Estimates, from a fitted model

For each compound: ML-estimated formation enthalpy [eV/atom]; ML-estimated bulk modulus B [GPa]
CeCsF4: -3.94 41.6
Sn4Ti5: -0.48 113
NiCrCl5: -1.22 22.2
PClO2: -1.87 12.3
W3CuCs4Cl24: -1.32 12.2
RePbF6: -2.31 47.4
TbAgO2: -2.49 114
Ca3As2: -1.28 44.5